A fitted model's guesses for real and hypothetical materials (not calculations)

When monoclinic Zn2Ca3Sb20Te35 [P2_1/c] (for T = 300 K) is calculated with ML-r2SCAN, the heat-carrier mean free path (median) is 13 nm.
When monoclinic CeNa2Te3 [C2/m] (for T = 300 K) is calculated with ML-r2SCAN, the heat-carrier mean free path (median) is 21 nm.